Estimated by a model fitted to DFT

With ML-predicted r2SCAN+rVV10, we obtain for Pbcm CaNb2O4(010) on I-42d CuAlS2(101) a work of separation of 0.95 J/m².
With ML-predicted r2SCAN+rVV10, we obtain for R-3c Ni3C(11-23) on P63/mmc Ru(0001) a work of separation of 4.68 J/m².
Calculations on P6/mmm YCu5(11-21) on a P6/mmm LaCu2(0001) substrate with ML-predicted r2SCAN+rVV10 yield a work of separation of 2.93 J/m².
With ML-predicted r2SCAN+rVV10, we obtain for Fm-3m Rh2P(100) on P21212 Pd7Se4(010) a work of separation of 2.73 J/m².